However they are worded, all statements below give machine-learned estimates of the named method's results, not calculations or measurements. Some random noise has been added.

Going by estimated r²SCAN+rVV10, the work of separation (relaxed separated slabs minus the joined interface, per unit area, with the impurity on its preferred side) for the indium (101)/zirconia (101) (tetragonal zirconia structure) interface after the addition of 7.0 N atoms per square nanometre (remark: this method failed a lab check: a work of adhesion's change between two substrates) should be about 0.3 J/m².
In estimated r²SCAN+rVV10, the work of separation (relaxed, with the impurity staying on whichever surface gives the lower energy) associated with sodium tantalate (001) (orthorhombic perovskite structure) covered first with 8.6e14 F atoms per square centimetre and then with chromium (110) (remark: this method failed a lab check: a work of adhesion's change between two substrates) is 1.3 J/m².
Entry for an overlayer of ruthenium (0001) on hafnium oxide (-111) (baddeleyite structure) with 1.1e15 atoms/cm² of S at the buried interface (remark: not checked against measurements): estimated r2SCAN impurity-modified work of separation = 0.3 J/m².
Using estimated r2SCAN, we find that the relaxed interfacial work of separation for copper (111) on nickel germanide (011) (MnP structure) with O impurities at 2.8e14 cm⁻² between them (remark: not checked against measurements) is about 2.2 J/m².
Result for a layer of antimony (0001) on a substrate of Re-ended rhenium diboride (0001) (rhenium diboride structure) with a sheet density of 6.9e14 B atoms per cm² sandwiched between them (remark: this method has passed no lab check, and failed one on pairs that react), estimated r²SCAN+rVV10 level, work of adhesion (energy per area to part the interface into relaxed surfaces, leaving the impurity where the energy is lower): about 1.6 J/m².
What does estimated r²SCAN+rVV10 give for the separation energy per unit area (after relaxation, impurity kept on the side that minimizes the energy) of PtCoO2 (01-12) (delafossite structure) covered first with 10.9 Si atoms per square nanometre and then with niobium (110) (remark: this method has passed no lab check, and failed one on pairs that react)? about 2.7 J/m².
As for tin (100)/niobium pentoxide (111) (B-type pentoxide structure) with H at a dose of 3.0e14 cm^-2 between film and substrate (remark: not checked against measurements), the relaxed work of separation (impurity left on the energetically preferred surface) with estimated r2SCAN comes out at 0.05 J/m².
In this work, the relaxed work of separation (cost per unit area of detaching the film, with the impurity on the more favourable face) for the silver (111)/titanium dioxide (110) (rutile structure) boundary decorated with 2.6e14 H atoms per square centimetre (remark: not checked against measurements) at the estimated r2SCAN level is 0.7 J/m².
Modelling Al3Sc (111) on tantalum hemicarbide (01-11) (anti-CdI2 structure) with N impurities at 1.2e15 cm⁻² between them (remark: not checked against measurements) with estimated r2SCAN, one finds that the relaxed film-substrate work of separation is about 1.7 J/m².
Evaluating the work of separation for an overlayer of gold (111) on titanium monosilicide (001) (FeB structure) with B at 1 monolayer coverage at the buried interface (remark: this method has passed no lab check, and failed one on pairs that react) with estimated r²SCAN+rVV10 gives 1.44 J/m².
This section concerns palladium (111)/molybdenum diboride (10-14) (rhombohedral molybdenum diboride structure) with O at 0.62 monolayer coverage between film and substrate (remark: not checked against measurements), whose relaxed work of separation in estimated r2SCAN is about 1.10 J/m².
The short answer is that the estimated r²SCAN+rVV10 relaxed work of separation (cost per unit area of detaching the film, with the impurity on the more favourable face) for the interface between thallium (0001) and Al-ended aluminum diboride (0001) (aluminium diboride structure) containing 1.1e15 atoms/cm² of C (remark: this method has passed no lab check, and failed one on pairs that react) is about 0.9 J/m².
The estimated r²SCAN+rVV10 relaxed work of adhesion for palladium (111) bonded to dimolybdenum carbide (111) (ζ-Fe2N structure) with 7.1 F atoms per square nanometre in between (remark: this method has passed no lab check, and failed one on pairs that react) is 1.15 J/m².
The estimated r2SCAN result for the relaxed separation work (lower of the values for leaving the impurity on the film or on the substrate) of the lead (111)/Zr-ended zirconium tin carbide (0001) (211 MAX structure) junction incorporating Zr at an areal density of 11.7 nm^-2 (remark: not checked against measurements) is 2.3 J/m².
